Estimates for ideal, clean interfaces

NbIr$_3$(100) deposited on TiB$_2$(0001) was studied in estimated r²SCAN+rVV10, where its work of separation equals 7.19 J/m2.